# Estimates from a network trained on simulations for known or invented materials (not simulated directly)

cubic GePtTi (No. 216), In incorporated on the Ge sublattice by ML-r2SCAN with HSE06 band edges (remark: further charges may be stable) => acceptor ionization energy (-/0) 0.01 eV
GaSe (P-6m2), N on Se's site by ML-r2SCAN+rVV10 with HSE06 band edges (remark: further charges may be stable) => acceptor ionization energy (-/0) 0.21 eV